Surrogate-model predictions

formula & space group & case & functional & remark & result \\
\hline
β-silicon nitride & P6$_{3}$/m, no. 176 & gallium incorporated on the silicon sublattice adjacent to zinc incorporated on the silicon sublattice & ML-HSE06 hybrid DFT & shallow levels aren't counted & E$_{CBM}$ - E(3−/2−) 3.37 eV \\
ZB gallium arsenide & - & carbon incorporated on the gallium sublattice adjacent to a gallium antisite on the arsenic site & surrogate HSE06 hybrid DFT & shallow levels aren't counted & E(0/+) - E$_{VBM}$ 0.23 eV \\
2H-WS2 & P63/mmc & N on S's site next to Ti on W's site & ML-HSE06 hybrid DFT & - & complex binding energy (energy cost of separating the pair) for $\mathrm{N_{S}}^{0}$ + $\mathrm{Ti_{W}}^{0}$ -> ($\mathrm{N_{S}}$–$\mathrm{Ti_{W}}$)$^{0}$ 0.26 eV \\
m-hafnium oxide & - & rhenium incorporated on the hafnium sublattice adjacent to sulfur incorporated on the oxygen sublattice & ML-predicted HSE06 hybrid DFT & - & complex binding energy (energy cost of separating the pair) for $\mathrm{Re_{Hf}}^{2-}$ + $\mathrm{S_{O}}^{-}$ -> ($\mathrm{Re_{Hf}}$–$\mathrm{S_{O}}$)$^{3-}$ 1.28 eV \\
alpha-alumina & R$\bar{3}$c, no. 167 & germanium incorporated on the aluminum sublattice adjacent to phosphorus incorporated on the aluminum sublattice & ML-HSE06 hybrid DFT & - & complex binding energy (energy cost of separating the pair) for neutral pair from neutral constituents 0.92 eV \\
4H-silicon carbide & - & silicon antisite on the carbon site adjacent to tin incorporated on the carbon sublattice & ML-HSE06 hybrid DFT & - & complex binding energy (energy cost of separating the pair) for neutral pair from neutral constituents -0.16 eV \\
zinc blende ZnTe & - & diffusion of interstitial gallium, q=+1 & ML-r2SCAN meta-GGA & - & migration barrier 1.02 eV \\
monoclinic ZrO2 & P21/c & vacancy of O next to interstitial Li & ML-HSE06 hybrid DFT & shallow levels aren't counted & E$_{CBM}$ - E(0/+) 0.64 eV \\
CuAu-type InGaAs$_{2}$ & - & tantalum incorporated on the indium sublattice adjacent to a manganese interstitial, alloy with ordered site occupancy & estimated HSE06 hybrid DFT & shallow levels aren't counted & E(+/2+) - E$_{VBM}$ 0.22 eV \\
zinc blende indium phosphide & - & gallium incorporated on the phosphorus sublattice adjacent to a phosphorus antisite on the indium site & ML-predicted HSE06 hybrid DFT & shallow levels aren't counted & E(+/2+) - E$_{VBM}$ 0.3 eV \\
diamond-cubic silicon & - & diffusion of silicon-site niobium via silicon vacancies, q=-1 & ML-predicted r2SCAN meta-GGA & - & migration barrier 2.05 eV \\
rhombohedral LaAlO3 & R-3c & Be on La's site next to Y on La's site & ML-estimated HSE06 hybrid DFT & shallow levels aren't counted & E$_{CBM}$ - E(−/0) 4.66 eV \\
hexagonal gallium nitride & - & lutetium incorporated on the gallium sublattice adjacent to a manganese interstitial & ML-predicted HSE06 hybrid DFT & shallow levels aren't counted & E(+/2+) - E$_{VBM}$ 1.62 eV \\
MgO & Fm-3m & N on O's site next to Sr on Mg's site & ML-predicted HSE06 hybrid DFT & - & complex binding energy (energy cost of separating the pair) for $\mathrm{N_{O}}^{+}$ + $\mathrm{Sr_{Mg}}^{0}$ -> ($\mathrm{N_{O}}$–$\mathrm{Sr_{Mg}}$)$^{+}$ 0.38 eV \\
h-BN & P63/mmc & Si on B's site next to W on B's site & ML-estimated HSE06 hybrid DFT & shallow levels aren't counted & E(3+/4+) - E$_{VBM}$ 0.03 eV \\
HZO & Pc, no. 7 & lithium incorporated on the hafnium sublattice adjacent to a vacancy on the oxygen sublattice, alloy with ordered site occupancy & ML-predicted HSE06 hybrid DFT & - & complex binding energy (energy cost of separating the pair) for $\mathrm{Li_{Hf}}^{3-}$ + $\mathrm{V_{O}}^{2-}$ -> ($\mathrm{Li_{Hf}}$–$\mathrm{V_{O}}$)$^{5-}$ -0.55 eV \\
alpha-quartz germanium dioxide & P3$_{1}$21, no. 152 & magnesium incorporated on the germanium sublattice adjacent to tin incorporated on the germanium sublattice & ML-estimated HSE06 hybrid DFT & - & complex binding energy (energy cost of separating the pair) for $\mathrm{Mg_{Ge}}^{0}$ + $\mathrm{Sn_{Ge}}^{0}$ -> ($\mathrm{Mg_{Ge}}$–$\mathrm{Sn_{Ge}}$)$^{0}$ 0.54 eV \\
BAs & F-43m & H migration by the interstitial mechanism, zinc-blende, charge -1 & ML-estimated r2SCAN meta-GGA & - & migration barrier 0.97 eV \\
wurtzite ZnO & P63mc & As on O's site next to Cu on Zn's site & surrogate HSE06 hybrid DFT & shallow levels aren't counted & E(2+/3+) - E$_{VBM}$ 0.25 eV \\
hexagonal La2O3 & P-3m1 & Si on La's site next to Sn on La's site & ML-predicted HSE06 hybrid DFT & - & complex binding energy (energy cost of separating the pair) for neutral pair from neutral constituents 2.27 eV \\
alpha-quartz silica & - & aluminum incorporated on the silicon sublattice adjacent to yttrium incorporated on the silicon sublattice & ML-estimated HSE06 hybrid DFT & - & complex binding energy (energy cost of separating the pair) for p-type limit, E$_{F}$ = E$_{v}$ 1.26 eV \\
zinc-blende SiGe & F-43m & C on Ge's site next to Pd on Si's site, an ordered alloy & ML-predicted HSE06 hybrid DFT & shallow levels aren't counted & E(2−/−) - E$_{VBM}$ 1.04 eV \\
IGZO & P2/m, no. 10 & scandium incorporated on the gallium sublattice adjacent to silicon incorporated on the oxygen sublattice, alloy with ordered site occupancy & ML-estimated HSE06 hybrid DFT & - & complex binding energy (energy cost of separating the pair) for $\mathrm{Sc_{Ga}}^{0}$ + $\mathrm{Si_{O}}^{+}$ -> ($\mathrm{Sc_{Ga}}$–$\mathrm{Si_{O}}$)$^{+}$ 0.3 eV \\
zinc blende cadmium telluride & - & arsenic incorporated on the tellurium sublattice adjacent to yttrium incorporated on the cadmium sublattice & ML-predicted HSE06 hybrid DFT & - & complex binding energy (energy cost of separating the pair) for $\mathrm{As_{Te}}^{-}$ + $\mathrm{Y_{Cd}}^{+}$ -> ($\mathrm{As_{Te}}$–$\mathrm{Y_{Cd}}$)$^{0}$ 0.56 eV \\